ML-r2SCAN gives Y2RuCu3Rh4 (P-4m2) a VLT (10 nm film) of 19.2 %.